Estimated by a model fitted to DFT

We ran ML-predicted r2SCAN+rVV10 on NbSb2(10-1) (C2/m) with a Tm(0001) (P63/mmc) overlayer and found that its W_sep is 2.6 J/m^2.

We ran ML-predicted r2SCAN+rVV10 on Pm-3m ScRh3(111) on P6/mmm CoSn(0001) and found that its W_sep is 4.4 J/m^2.

We ran ML-predicted r2SCAN+rVV10 on AgMg(110) on Li2SiO3(100) (lithium metasilicate structure) (remark: this method failed a lab check: a work of adhesion's change between two substrates) and found that its W_sep is 0.5 J/m^2.

When LaNbO4(22-1) (C2/c) with an Ag3AsS4(010) (Pmn21) overlayer is calculated with ML-predicted r2SCAN+rVV10, the W_sep is 0.7 J/m^2.

We ran ML-predicted r2SCAN+rVV10 on ScRh3(111) (Pm-3m) with a LaPt2(111) (Fd-3m) overlayer and found that its W_sep is 3.8 J/m^2.

When InF3(0001) (R-3c) with a FeNi(101) (P4/mmm) overlayer is calculated with ML-predicted r2SCAN+rVV10 (remark: this method failed a lab check: work of separation), the W_sep is 1.3 J/m^2.

We ran ML-predicted r2SCAN+rVV10 on CaGe2O5(010) (P-1) with a Nb(110) (Im-3m) overlayer (remark: this method failed a lab check: work of separation) and found that its W_sep is 2.5 J/m^2.

When P-6m2 WC(10-10) on I222 Ag2BaSnSe4(010) is calculated with ML-predicted r2SCAN+rVV10 (remark: this method failed a lab check: work of separation), the W_sep is 0.9 J/m^2.

When TmMg(110) (Pm-3m) with an Ag(100) (Fm-3m) overlayer is calculated with ML-predicted r2SCAN+rVV10, the W_sep is 2.4 J/m^2.

When corundum-structured In2O3(0001) covered by CuZn(110) is calculated with ML-predicted r2SCAN+rVV10 (remark: this method failed a lab check: a work of adhesion's change between two substrates), the W_sep is 1.6 J/m^2.

When R3m InSe(0001) on Pm-3m KMnF3(111) is calculated with ML-predicted r2SCAN+rVV10, the W_sep is 0.2 J/m^2.

We ran ML-predicted r2SCAN+rVV10 on V2AlC(0001) (P63/mmc) with a NbN(10-11) (P-6m2) overlayer and found that its W_sep is 4.1 J/m^2.